Estimated by a model fitted to DFT

With ML-estimated DFT (r2SCAN), we obtain for W migration by the interstitial mechanism in SiC (P63mc) (4H, charge +3) a migration barrier of 2.5 eV.